amorphous Ge11Sb11Te42Se36 / ML-r²SCAN+rVV10 (remark: a learned potential made the glass) / ρ: 5.15 g/cm³
Au3 K2 Mg1 in Imm2 / ML-r²SCAN+rVV10 / shear elastic modulus: 15.5 GPa